Rough figures, taken from calculations and perturbed at random

| compound | space group | system | method | remark | result |
|---|---|---|---|---|---|
| 4H-SiC | P63mc | Ge on Si's site next to S on C's site | approximate HSE06 | - | complex binding energy for Ge_Si (q = 0) + S_C (q = +2) -> (Ge_Si-S_C) (q = +2) (positive if bound) -0.1 eV |
| monoclinic HfO2 | P21/c | C on O's site next to interstitial F | approximate HSE06 | C_O–F_i(+5) can rearrange into a lower defect; C_O–F_i(+5) may not be converged; C_O–F_i(+4) can rearrange into a lower defect; C_O–F_i can rearrange into a lower defect | charge-state transition level (5+/4+) referenced to the VBM 1.16 eV |
| zinc blende gallium arsenide | - | B atom occupying a Ga lattice site adjacent to H in an interstitial position | approximate HSE06 | - | complex binding energy for B_Ga (q = 0) + H_i (q = +1) + e⁻ -> (B_Ga-H_i) (q = 0) (positive if bound) 1.08 eV |
| ordered ferroelectric Hf0.5Zr0.5O2 | Pc | diffusion of interstitial Ca, +2 charge state | approximate r2SCAN | r2SCAN's barrier changed by +0.34 eV from the smaller supercell to the larger, so it may not be converged in the cell's size | Em along [1 0 0] 2.11 eV |
| tetragonal strontium titanate | I4/mcm | diffusion of interstitial P, +5 charge state | approximate HSE06 | - | migration barrier for 3D diffusion 2.54 eV |
| alpha-gallium nitride | - | O atom occupying a N lattice site adjacent to a Sc atom occupying a Ga lattice site | approximate HSE06 | - | complex binding energy for neutral pair from neutral constituents (positive if bound) 0.11 eV |
| magnesium oxide | Fm-3m | Ga atom occupying a Mg lattice site adjacent to a Sc atom occupying a Mg lattice site | approximate HSE06 | - | complex binding energy for Ga_Mg (q = -1) + Sc_Mg (q = +1) -> (Ga_Mg-Sc_Mg) (q = 0) (positive if bound) 0.91 eV |
| GeO2 | P42/mnm | Sb migration by the interstitial mechanism, rutile, charge +5 | approximate r2SCAN | - | Em along [0 1 0] 2.73 eV |
| 3C-gallium phosphide | - | Cd atom occupying a Ga lattice site adjacent to a Zn atom occupying a Ga lattice site | approximate HSE06 | - | complex binding energy for Cd_Ga (q = -1) + Zn_Ga (q = -1) -> (Cd_Ga-Zn_Ga) (q = -2) (positive if bound) -0.29 eV |
| hcp titanium | P63/mmc | diffusion of Ti-site Re via Ti vacancies | approximate r2SCAN | - | (0 0 1) in-plane migration barrier 1.17 eV |
| zinc blende gallium antimonide | F-43m | diffusion of Ga-site Zn via Ga vacancies, -4 charge state | approximate r2SCAN | The guest and the vacancy have formal charges of one sign, so they may repel, and be kept together only by the definition | migration barrier for 3D diffusion 1.49 eV |
| cubic scandium oxide | Ia-3 | Zr atom occupying a Sc lattice site adjacent to a vacancy on the O sublattice | approximate HSE06 | - | charge-state transition level (-/2-) referenced to the VBM 5.72 eV |